Neural-network predictions for materials that may not exist (not first-principles results):

Calculations on Nb on Ti's site in Pb2Ti3O8 in C2/m with ML-r2SCAN+rVV10 with HSE06 band edges (remark: further charges may be stable) yield a donor level (+1/0) above E_v of 2.31 eV.